Formula & Symmetry & System & Functional & Remark & Result \\
\hline
Cu$_2$Nb$_8$O$_{21}$ & C2/m & Cu vacancy (v$_\text{Cu}$) diffusion, ion charge: 1, path: the easiest & ML-HSE06 on a learned potential's paths & - & migration barrier 1.03 eV \\
KSiB$_3$ & R-3m & Be$_\text{B}$ & ML-HSE06 hybrid DFT & further charges may be stable & transition level above valence band (0/-1) 0.71 eV \\
glassy Sb$_8$Te$_3$Se$_{70}$S$_{19}$ & - & - & an ML model of a learned potential & - & density 4.01 g/cm³ \\
Mg(10-10)/ML GeS junction & - & - & ML-r²SCAN+rVV10 with HSE06 band edges & this method failed a lab check & electron barrier 0.61 eV \\
I4$_1$md TaAs(101)/Cmc2$_1$ Sr$_2$Nb$_2$O$_7$(010) & - & - & ML-r²SCAN+rVV10 & this method failed a lab check & work of separation 1.07 J/m² \\
Ba$_3$Lu$_4$Sc$_2$O$_{12}$ & P2$_1$/c & - & ML-r2SCAN meta-GGA & - & static permittivity 21.9 \\
Fm-3m NaCl(110) on R-3m GeSb2Te4(0001) & - & - & ML-r²SCAN+rVV10 with HSE06 band edges & - & valence offset (film less substrate) -2.97 eV \\
GdRu$_3$B$_2$ & P6/mmm & - & ML-r2SCAN meta-GGA & - & resistivity at 300 K 34.3 μΩ cm \\